According to ML-r2SCAN+rVV10, KRaBiTeO6 (F-43m) has an average volume per atom of 15.0 A^3/atom.
At the ML-r2SCAN, against HSE06's band edges level, an interstitial copper atom (Cu_{i}) in CdSe (F-43m) shows a trap depth of the deepest defect level, relative to the nearest band edge of 0.197 eV.
At the ML-DFT-r2SCAN level, MgPtAl2 (P4/mmm) shows a reflectance at a wavelength of 633 nm of 66.1 %.
According to ML-r2SCAN+rVV10 with HSE06 band edges, a TaO2(100)/Ca4Al6O13(100) stack (remark: this method failed a lab check) has a hole injection barrier of 3.78 eV.